Surrogate-model predictions

ML-r2SCAN+rVV10 run on Pm-3m Pd3Sn(111) on P6422 TaSi2(0001) finished: work per unit area to separate the interface into two free surfaces = 3.48 J/m²